Estimated by a model fitted to DFT

ML-r2SCAN+rVV10 predicts that Fm-3m Ag(111) on Cmcm Ta3N5(001) (remark: this method failed a lab check: work of separation) has an ideal work of separation of 1.22 J/m^2.
ML-r2SCAN+rVV10 gives Cd(0001) on LaAlO<sub>3</sub>(10−14) (remark: this method failed a lab check: a work of adhesion's change between two substrates) an ideal work of separation of 0.6 J/m^2.
ML-r2SCAN+rVV10 gives ThSe(100) [Fm-3m] grown on CsHgF<sub>3</sub>(100) [Pm-3m] (remark: this method failed a lab check: work of separation) an ideal work of separation of 4.17 J/m^2.
ML-r2SCAN+rVV10 gives NdB<sub>6</sub>(111) [Pm-3m] grown on MgMoN<sub>2</sub>(10-10) [P6<sub>3</sub>/mmc] (remark: this method failed a lab check: work of separation) an ideal work of separation of 1.57 J/m^2.